Properties predicted by machine learning for possibly hypothetical materials.

Q: What does ML-r²SCAN, quasi-harmonic to first order give for Ti2Cu2Ge3 (Cmcm)?
A: The direction-averaged linear expansion coefficient α_L(300 K) computed with the r2SCAN functional is 14 ppm/°C.

Task: estimate the ML-r²SCAN result for a Ni2Pd2Ga(110) slab (P4/mbm).
Answer: surface energy σ 1.7 J m-2

Task: estimate the ML-RPBE result for a Cu(OH)Br(010) slab (P21/c).
Answer: ΔE_CO* (RPBE) -0.2 eV

Task: estimate the ML-HSE06 result for Te on Sc's site in Ba2Sc2Te5 (Immm) (remark: further charges may be stable).
Answer: transition level ε(+/0) measured from the VBM 0.3 eV

Task: estimate the ML-r²SCAN+rVV10 with HSE06 band edges result for monolayer PtSe2 on Zn(10-10) (remark: this method failed a lab check).
Answer: E_c − E_F at the interface 0.7 eV

Q: What does an ML model of the study of adsorption in HSE06+D4 (starting from r²SCAN's structures) give for the (10-11) surface of MgTi4N5 (R-3m)?
A: The H adsorption energy (HSE06+D4) is -1.0 eV.

Q: What does ML-r²SCAN give for Ta3O7F (Cmmm)?
A: The effective hole mass is 2.1 m_e.

Task: estimate the ML-r²SCAN result for Sr3HfO5 (P4/nmm) (evaluated at temperature T = 300 K).
Answer: κ_lat without phonon-isotope scattering 2.0 W/(m K)